Estimates, from a fitted model

# ML-estimated fundamental gap [eV]; ML-estimated bulk modulus K [GPa]; ML-estimated Debye temperature [K]
GaAsS4 (space group I41/acd, No. 142): 2.70 21.4 236
Ba2SmAlTe4.5Se0.5: 1.53 32.8 176
Ba2BBrN2: 3.33 41.8 185
cobalt tribromide (space group R-3, No. 148): 1.63 17.7 156
BaCu2Ge0.1Sn0.9Se4: 1.61 43.6 217
Li3HoP2: 1.35 57 454
Pb2.4Ba0.6O4: 1.72 72 235
Mg0.92Zn0.08O: 7.02 161 868